Estimates for ideal, clean interfaces

| Compound | Theory | Remark | Work of separation [J/m²] |
|---|---|---|---|
| AlInP2(001) (P-4m2) [zincblende (100)]/zinc diphosphide (001) (P4_32_12) interface | ML-estimated r²SCAN+rVV10 | - | 0.84 |
| Gd2BiO2(101) (I4/mmm)/yttrium disilicide (001) (I4_1/amd) interface | ML-estimated r²SCAN+rVV10 | - | 1.06 |
| zirconium disilicide (010) (Cmcm)/calcium metaantimonate (10-12) (P-31m) interface | ML-estimated r²SCAN+rVV10 | this method failed a lab check: work of separation | 3.02 |
| copper germanium telluride (010) (Imm2)/Cu2CdGeTe4(001) (I-42m) interface | ML-estimated r²SCAN+rVV10 | this method failed a lab check: work of separation | 0.36 |